Machine-learning estimates, not calculations

SnSe(100) (Pnma) with a CuAl2(110) (I4/mcm) overlayer / ML-estimated r2SCAN+rVV10 (remark: this method failed a lab check: work of separation) / work of separation 1.02 J/m²
BiGaO3(010) (Pcca) with a GeO2(10-10) (P3_121) overlayer / ML-estimated r2SCAN+rVV10 / work of separation 1.37 J/m²
TbAs(100) (Fm-3m) with a CuS2(100) (Pa-3) overlayer / ML-estimated r2SCAN+rVV10 / work of separation 1.1 J/m²
CuAu3(111) (Pm-3m) with a TiSi2(010) (Fddd) overlayer / ML-estimated r2SCAN+rVV10 / work of separation 2.89 J/m²
Se(10-10) (P3_121) with a Pd4S(100) (P-42_1c) overlayer / ML-estimated r2SCAN+rVV10 (remark: this method failed a lab check: work of separation) / work of separation 1.99 J/m²
TiB2(10-11) (P6/mmm) with a Zr3Te(110) (I-4) overlayer / ML-estimated r2SCAN+rVV10 / work of separation 4.16 J/m²
Ir3Si4(100) (Pnma) with a Na(110) (Im-3m) overlayer / ML-estimated r2SCAN+rVV10 / work of separation 1.49 J/m²
P63/mmc Ta3AlC2(0001) on I-42d AgInS2(110) / ML-estimated r2SCAN+rVV10 (remark: this method failed a lab check: work of separation) / work of separation 2.83 J/m²
Rh(001) on top of LiCl(001) (rock salt type) / ML-estimated r2SCAN+rVV10 (remark: this method failed a lab check: a work of adhesion's change between two substrates) / work of separation 0.64 J/m²
SrGa4O7(100) (C2/c) with a Cu2GeTe3(121) (Imm2) overlayer / ML-estimated r2SCAN+rVV10 (remark: this method failed a lab check: work of separation) / work of separation 1.02 J/m²
CoPt(100) (P4/mmm) with a Ru5Si3(010) (Pbam) overlayer / ML-estimated r2SCAN+rVV10 / work of separation 4.17 J/m²
CoSi2(111) (Fm-3m) with a RhSi(111) (P2_13) overlayer / ML-estimated r2SCAN+rVV10 / work of separation 4.01 J/m²
NbIr(110) (P4/mmm) with a TaNi3(010) (Pmmn) overlayer / ML-estimated r2SCAN+rVV10 / work of separation 5.05 J/m²
NaMgF3(101) (Pnma) with a CaHBr(001) (P4/nmm) overlayer / ML-estimated r2SCAN+rVV10 / work of separation 0.29 J/m²
MoO2(10-1) (P2_1/c) with a BaAg5(0001) (P6/mmm) overlayer / ML-estimated r2SCAN+rVV10 / work of separation 1.44 J/m²
Im-3m Fe(110) on P4/mbm V3B2(201) / ML-estimated r2SCAN+rVV10 / work of separation 5.52 J/m²